# Predictions of a model fitted to DFT for known or invented materials (not simulated directly)

Within ML-DFT-r2SCAN, In3Zn on amorphous HfO2 with 2 O/nm² between them (remark: a learned potential made the glass) is found to have a work of separation W_sep without relaxation of 1.70 J/m^2.
Within ML-DFT-r2SCAN, largely disordered MoCo on amorphous HfO2 with 4.5 O/nm² between them (remark: a learned potential made the glass) is found to have a work of separation W_sep without relaxation of 2.90 J/m^2.